ordered Hg0.125Cd0.875In2Br4(22-1) surface (C2/m, #12) / ML-r2SCAN meta-GGA / surface formation energy 0.11 J m⁻²
intermetallic Ti2OsCu2(112) surface (I4/mmm, #139) / ML-r2SCAN meta-GGA / surface formation energy 2.42 J m⁻²
Li2PaSe3 (Immm), (010) surface / ML-r2SCAN+rVV10 / surface formation energy 0.53 J m⁻²
intermetallic Rh2GaNi2(110) surface (P4/mbm, #127) / ML-r2SCAN meta-GGA / surface formation energy 2.08 J m⁻²
Te3Mg2(10-11) surface (R-3, #148) / ML-r2SCAN meta-GGA / surface formation energy 0.27 J m⁻²
intermetallic Zr3AlGa6Ru10(111) surface (Cmmm, #65) / ML-r2SCAN meta-GGA / surface formation energy 2.33 J m⁻²
Cd2B2O5 (P212121), (001) surface / ML-r2SCAN meta-GGA / surface formation energy 0.79 J m⁻²
KTbP4O12 (P21), (10-1) surface / ML-r2SCAN meta-GGA / surface formation energy 0.68 J m⁻²